Neural-network predictions for real and hypothetical materials

ML-DFT-r2SCAN run on rhombohedral MgY3Zn4 (space group R-3m, no. 166) finished: plasma frequency = 3.70 eV
ML-r²SCAN+rVV10 run on monoclinic HI5O2Zr (space group P21, no. 4) finished: estimated band gap = 1.44 eV
ML-DFT-HSE06 run on trigonal La2S2Se (space group P-3m1, no. 164) finished: estimated band gap = 2.90 eV
ML-DFT-r2SCAN run on Pt7Cu on In2AsP(001) finished: interface energy = -0.25 J/m²